{"compound": "PrNb4AsSe7", "space_group": "P4/mmm", "method": "ML-GGA-PBEsol", "modulus of rigidity (G) [GPa]": 45.7}
{"compound": "nickel(111) on a SmSF(001) substrate", "method": "ML-r²SCAN+rVV10 with HSE06 band edges", "remark": "this method failed a lab check; 4f levels left out", "n-type Schottky barrier height [eV]": -0.13}